Values estimated by a neural network for possibly hypothetical materials (not simulated directly)

compound & theory & remark & formation energy [eV/atom] \\
\hline
non-crystalline Si0.63Ti0.29Y0.08O1.96 & ML-r2SCAN+rVV10 & a learned potential made the glass & -3.12 \\
amorphous S52Ge10Se38 & ML-r2SCAN+rVV10 & a learned potential made the glass & 0.00 \\